Estimates, from a fitted model

Columns: ML-estimated transverse speed of sound [km/s]; ML-estimated volume per atom [Å³/atom]; ML-estimated θ_D [K]; ML-estimated formation enthalpy [eV/atom]
Ti₀.₉₉Nb₀.₀₁B₁.₉₇ = 7.6, 8.57, 1208, -1.11
SnAg₃I₄Cl₃ = 1.16, 31.6, 115, -0.57
Cd0.91Zn0.09O = 2.42, 12.91, 342, -1.36
KB₈ = 7.1, 10.18, 927, -0.12
AuO₄V = 1.87, 13.87, 250, -1.41
Zr₃SiC₂ = 4.55, 14.82, 595, -1.01
Zr2Hg8Se13 (C2/c) = 1.48, 26.3, 153, -0.56
CuSbSeO = 2.13, 16.89, 267, -0.71